Estimates, from a fitted model

For each compound: ML-estimated Debye characteristic temperature [kelvin]; ML-estimated bulk modulus K [GPa]; ML-estimated hardness [gigapascals]; ML-estimated atomic volume [Å³]
LaNiNb4Si2: 362 140 9 18.13
Ba3Ta2ZnS9: 240 60 3.2 23.9
Nb0.01Ta0.99Se2 (space group P63/mmc, hexagonal): 200 47 2.7 21.9
Ga2 Sc4 Zn3: 376 80 5.2 18.63
Ge2 Si1 Zr3: 447 140 10 18.15
ZnAlCu2: 333 120 2.9 13.07
Co1.25Si0.2Ge0.8: 418 170 7.3 12.38
Ta0.19Hf0.81 (space group Im-3m, cubic): 164 110 1.8 21.5
La3MnAl6Pd6: 243 100 5.3 18.90
As5 Ga3 Te1: 274 56 4.8 24.2
Nb0.32Ni0.68Si2: 570 160 10 13.76
Ta1.06Ru0.94: 310 250 3.8 15.83
TbLu2: 177 45 0.77 30.2
NaSi2O4: 568 70 7.5 12.03
Ge2 In3: 177 50 1.8 24.6
Ce1 Ge3 Pt1: 254 100 4.2 19.81
CuO5SrTb2: 409 140 8 13.36
Ag5 Se3: 164 62 0.38 21.0
Fe1 Ni2 Se2: 247 76 2.4 15.40
B2 Tl1: 280 90 5.9 13.13
Eu1 Mg1 Se6 Sn2 (space group Pmc21, orthorhombic): 196 38 2.1 26.6
PdGaSb: 220 90 4.6 19.61
BaBe2Sb2 (space group P-3m1): 281 51 3.4 24.6
TiFeHg2: 198 110 2.3 16.97